Estimates, from a fitted model

Columns: ML-estimated elastic stiffness constant C44 [GPa]; ML-estimated formation enthalpy [eV/atom]
Ta3NbAs7 109, -0.57
SrC3Br2F3 6.1, -1.48
CuIF 11.3, -0.91
RbCoO2 28.9, -1.47
Rb2AgBiCl6 7.9, -1.48
Er4SnIr 37.2, -0.75
LuFe3B2TeRh2 67, -0.47
Na2PtCl6 9.1, -1.29